# A fitted model's guesses (not calculations)

- CdBe3Se4 [P-43m]: ML-r2SCAN r2SCAN high-frequency relative permittivity 5.86
- amorphous Al2O3–crystalline Nb3MoC4 interface, interfacial oxygen 2 nm⁻²: ML-r2SCAN (remark: a learned potential made the glass; this method failed a lab check) effective work function (EWF) 5.11 eV
- Ti0.64Ta0.18Mg0.18 amorphous alloy: ML-r2SCAN (remark: a learned potential made the glass) mass density (ρ) 6.14 g/cm3
- HfO2 [Pnma], substitutional Sn impurity at the Hf site (SnHf), defect formation energy minimized over growth conditions: ML-r²SCAN with HSE06 band edges (remark: further charges may be stable) ΔHf (EF = E_VBM + Eg/2) 1.96 eV
- BaMnRuO6 [P312]: ML-r²SCAN+U hole mass 4.2 m₀
- TiNiSb2 [P63/mmc]: ML-r2SCAN E_f -0.34 eV/atom
- MnGa2Br2Cl6 [C2/m]: ML-r²SCAN+U+rVV10 hole mass 9.9 m₀
- a-Si0.64La0.33Ti0.03O1.83: an ML model of a learned potential mass density (ρ) 3.71 g/cm3
- ZnCd2F6(310) slab [P42/mnm], from the bulk band edges: ML-HSE06 VBM depth below vacuum 9.84 eV
- a-Ag0.49S0.26Ge0.25: ML-r²SCAN+rVV10 (remark: a learned potential made the glass) formation energy per atom 0.04 eV/atom
- film of tetragonal AgInSe2 (101) on cubic ZnS (110): ML-r²SCAN+rVV10 (remark: this method failed a lab check) interface separation energy 0.42 J m⁻²
- La2RuIn8 [P4/mmm]: ML-r2SCAN bulk modulus K 64 GPa
- Mn4SnO8(110) slab [C2/m], from the bulk band edges: ML-r²SCAN+U VBM depth below vacuum 5.67 eV
- amorphous ZrO2–MnTi interface, interfacial oxygen 4.5 nm⁻²: ML-r2SCAN (remark: a learned potential made the glass; this method failed a lab check) effective work function (EWF) 3.74 eV
- crystalline MoCaC2 on amorphous Al2O3: ML-r2SCAN (remark: a learned potential made the glass; this method failed a lab check) effective work function (EWF) 3.49 eV
- NaTaO3(01-18) slab [R-3c]: ML-r2SCAN surface formation energy 1.23 J m⁻²